ML estimates for known or invented materials (not first-principles results)

crystal  symmetry  case  theory  ionization energy [eV]
Cu2GeO4  Fd-3m  (110) surface, from the bulk band edges  ML-r2SCAN+U  6.70
Cs2MnNaO4  P21/m  (013) facet, from the bulk band edges  ML-r2SCAN+U  3.53
Ge2O10Zn4  Imm2  (011) facet, from the bulk band edges  ML-HSE  7.93
Au2MoO6Pt  Pbcm  (121) facet, from the bulk band edges  ML-r²SCAN  6.15
AlO8Sr4W  Cmmm  (111) facet, from the bulk band edges  ML-HSE  2.66
Ca3In2N4  Pnnm  (010) facet, from the bulk band edges  ML-HSE  3.75
O3Y2  R-3c  (01-12) facet, from the bulk band edges  ML-r²SCAN  5.28
CaS5Zn4  P3m1  (11-20) facet, from the bulk band edges  ML-r²SCAN  5.47
O21Pb2Se2Ta6  C2/m  (111) facet, from the bulk band edges  ML-HSE  7.92
CuO4S  P21/m  (001) facet, from the bulk band edges  ML-HSE  9.35
Mg2OSe  Pmmn  (010) facet, from the bulk band edges  ML-HSE  4.98
Au2Rb2S4Sn  Fddd  (001) facet, from the bulk band edges  ML-r2SCAN+rVV10  5.03
Na3OSe3V  Cmc21  (100) facet, from the bulk band edges  ML-HSE  5.68
Cu3O5Si  I-42m  (101) facet, from the bulk band edges  ML-r²SCAN  6.02
C14H20O3S  C2  (001) facet, from the bulk band edges  ML-r2SCAN+rVV10  5.06
ThO2  P42/mnm  (101) surface, from the bulk band edges  ML-HSE  6.47
TiSn4O10  F-43m  (110) surface, from the bulk band edges  ML-HSE  8.91
CaHfS3  Pnma  (001) surface, from the bulk band edges  ML-HSE  6.47
Pb2Pd4O9F2  C2/m  (10-1) surface, from the bulk band edges  ML-r²SCAN  6.13
B3InO6  Cmc21  (010) facet, from the bulk band edges  ML-r²SCAN  8.03
FeO2  I-42d  (001) surface, from the bulk band edges  ML-HSE  8.57
BaHfSe3  Pnma  (100) facet, from the bulk band edges  ML-HSE  6.06
Fe3IrO6  Ia-3  (110) facet, from the bulk band edges  ML-HSE  5.87
Cd3(BO3)2  Pnnm  (011) surface, from the bulk band edges  ML-r²SCAN  5.89
As2BeSi  I-42d  (101) facet, from the bulk band edges  ML-HSE  5.09
CCe3CuS7  P63  (11-20) facet, from the bulk band edges  ML-HSE  5.14
BeN4Si2Zn  I-4  (213) facet, from the bulk band edges  ML-HSE  7.23
C8H10I2CuN4O2  C2/c  (110) facet, from the bulk band edges  ML-HSE  6.50
Al3F17Sn2  Cm  (10-1) facet, from the bulk band edges  ML-r²SCAN  11.28
B2S2Se  I-42d  (110) facet, from the bulk band edges  ML-r2SCAN+rVV10  5.81
GaNiO3  Pna21  (010) facet, from the bulk band edges  ML-HSE  7.69
B2GeTe  I-42d  (101) facet, from the bulk band edges  ML-r²SCAN  4.64